ML-r²SCAN+rVV10 gives Cu(111)/Mo$_{2}$C(110) (remark: this method failed a lab check) an effective work of adhesion min(W$_{sep}$, 2γ_metal) of 3.47 J/m2.

ML-r²SCAN+rVV10 gives Pb(001)/W-terminated W$_{2}$B(001) (remark: this method failed a lab check) an effective work of adhesion min(W$_{sep}$, 2γ_metal) of 0.94 J/m2.

ML-r²SCAN+rVV10 gives Pb(111)/Zr-terminated SrZrO$_{3}$(101) (remark: this method failed a lab check) an effective work of adhesion min(W$_{sep}$, 2γ_metal) of 0.58 J/m2.

ML-r²SCAN+rVV10 predicts that V(110)/Al-terminated Nb$_{2}$AlC(0001) (remark: this method failed a lab check) has an effective work of adhesion min(W$_{sep}$, 2γ_metal) of 4.20 J/m2.

ML-r²SCAN+rVV10 predicts that Cd(0001)/MoC(10$\bar{1}$0) (remark: this method failed a lab check) has an effective work of adhesion min(W$_{sep}$, 2γ_metal) of 0.93 J/m2.

ML-r²SCAN+rVV10 predicts that W(110)/corundum-structured In$_{2}$O$_{3}$(0001) (remark: this method failed a lab check) has an effective work of adhesion min(W$_{sep}$, 2γ_metal) of 2.07 J/m2.

ML-r²SCAN+rVV10 gives Co(0001)/Al-terminated Nb$_{2}$AlC(0001) (remark: this method failed a lab check) an effective work of adhesion min(W$_{sep}$, 2γ_metal) of 4.06 J/m2.

ML-r²SCAN+rVV10 predicts that Rh(001)/Pt$_{2}$Si(101) (remark: this method failed a lab check) has an effective work of adhesion min(W$_{sep}$, 2γ_metal) of 3.60 J/m2.

ML-r²SCAN+rVV10 gives Os(0001) on BeO(10−10) (wurtzite structure) (remark: this method failed a lab check) an effective work of adhesion min(W$_{sep}$, 2γ_metal) of 0.89 J/m2.

ML-r²SCAN+rVV10 predicts that Pd(001) on NiSi(011) (MnP structure) (remark: this method failed a lab check) has an effective work of adhesion min(W$_{sep}$, 2γ_metal) of 4.09 J/m2.

ML-r²SCAN+rVV10 gives Pb(001)/BaF$_{2}$(111) (remark: this method failed a lab check) an effective work of adhesion min(W$_{sep}$, 2γ_metal) of 0.270 J/m2.

ML-r²SCAN+rVV10 predicts that NiAl(110) on ZrSiO4(101) (zircon structure) (remark: this method failed a lab check) has an effective work of adhesion min(W$_{sep}$, 2γ_metal) of 1.27 J/m2.

ML-r²SCAN+rVV10 gives TiN(001)/HfSiO$_{4}$(100) (remark: this method failed a lab check) an effective work of adhesion min(W$_{sep}$, 2γ_metal) of 0.79 J/m2.

ML-r²SCAN+rVV10 predicts that AgMg(110)/RuSi(110) (remark: this method failed a lab check) has an effective work of adhesion min(W$_{sep}$, 2γ_metal) of 2.20 J/m2.

ML-r²SCAN+rVV10 predicts that Nb(110)/ZrSiO$_{4}$(101) (remark: this method failed a lab check) has an effective work of adhesion min(W$_{sep}$, 2γ_metal) of 1.78 J/m2.

ML-r²SCAN+rVV10 gives CoAl(110)/RuO$_{2}$(110) (remark: this method failed a lab check) an effective work of adhesion min(W$_{sep}$, 2γ_metal) of 2.85 J/m2.

ML-r²SCAN+rVV10 gives Li(110) on Zr-ended SrZrO3(101) (orthorhombic perovskite structure) (remark: this method failed a lab check) an effective work of adhesion min(W$_{sep}$, 2γ_metal) of 1.10 J/m2.

ML-r²SCAN+rVV10 gives CuAu(101)/corundum-structured Ga$_{2}$O$_{3}$(01$\bar{1}$2) (remark: this method failed a lab check) an effective work of adhesion min(W$_{sep}$, 2γ_metal) of 1.25 J/m2.

ML-r²SCAN+rVV10 predicts that Mo(110) on MgO(110) (rock salt structure) (remark: this method failed a lab check) has an effective work of adhesion min(W$_{sep}$, 2γ_metal) of 2.25 J/m2.

ML-r²SCAN+rVV10 predicts that Sb(0001)/NbB(010) (remark: this method failed a lab check) has an effective work of adhesion min(W$_{sep}$, 2γ_metal) of 0.61 J/m2.

ML-r²SCAN+rVV10 predicts that Rh(001)/baddeleyite-structured ZrO$_{2}$($\bar{1}$11) (remark: this method failed a lab check) has an effective work of adhesion min(W$_{sep}$, 2γ_metal) of 1.66 J/m2.

ML-r²SCAN+rVV10 gives NiAl(110) on TiO2(001) (anatase structure) (remark: this method failed a lab check) an effective work of adhesion min(W$_{sep}$, 2γ_metal) of 1.21 J/m2.

ML-r²SCAN+rVV10 gives V(110) on C-ended WC(0001) (tungsten carbide structure) (remark: this method failed a lab check) an effective work of adhesion min(W$_{sep}$, 2γ_metal) of 5.6 J/m2.

ML-r²SCAN+rVV10 predicts that Bi(0001)/NbN(110) (remark: this method failed a lab check) has an effective work of adhesion min(W$_{sep}$, 2γ_metal) of 0.62 J/m2.

ML-r²SCAN+rVV10 predicts that Sb(0001)/MoB(110) (remark: this method failed a lab check) has an effective work of adhesion min(W$_{sep}$, 2γ_metal) of 0.60 J/m2.

ML-r²SCAN+rVV10 predicts that Cu(001)/Si-terminated La$_{2}$SiO$_{5}$(010) (remark: this method failed a lab check) has an effective work of adhesion min(W$_{sep}$, 2γ_metal) of 0.90 J/m2.

ML-r²SCAN+rVV10 gives Ca(111)/β-gallia-structured Ga$_{2}$O$_{3}$(010) (remark: this method failed a lab check) an effective work of adhesion min(W$_{sep}$, 2γ_metal) of 1.25 J/m2.

ML-r²SCAN+rVV10 gives Ag(001)/SrO-terminated SrTiO$_{3}$(001) (remark: this method failed a lab check) an effective work of adhesion min(W$_{sep}$, 2γ_metal) of 0.70 J/m2.

ML-r²SCAN+rVV10 gives Pt(001) on NaCl(110) (rock salt structure) (remark: this method failed a lab check) an effective work of adhesion min(W$_{sep}$, 2γ_metal) of 0.75 J/m2.

ML-r²SCAN+rVV10 gives Ta(110)/β-silicon nitride-structured Si$_{3}$N$_{4}$(0001) (remark: this method failed a lab check) an effective work of adhesion min(W$_{sep}$, 2γ_metal) of 3.48 J/m2.

ML-r²SCAN+rVV10 predicts that Pb(001) on Nb-ended Nb2AlC(0001) (211 MAX structure) (remark: this method failed a lab check) has an effective work of adhesion min(W$_{sep}$, 2γ_metal) of 0.92 J/m2.

ML-r²SCAN+rVV10 predicts that Ni(001)/Mo$_{5}$Si$_{3}$(101) (remark: this method failed a lab check) has an effective work of adhesion min(W$_{sep}$, 2γ_metal) of 4.63 J/m2.